Estimates for ideal, clean interfaces

With ML-r2SCAN+rVV10, we obtain for cubic ThN (100) on top of fluorite-type PtIn₂ (110) a work of separation of 2.02 J/m².